- FeLiF₃ (space group Pnma, No. 62): ML-r2SCAN+U gap to the next-higher conduction band in the same spin channel 0.13 eV